- Si0.8125Ge0.1875/Si0.4375Ge0.5625 interface on a (110) Si substrate: ML-HSE06 with spin–orbit coupling (remark: this method failed a lab check) electron barrier from the first layer into the second 0.1 eV
- Zr8Zn3FePt2Rh2 (P-3m1): ML-DFT (r2SCAN) predicted band gap 0.0 eV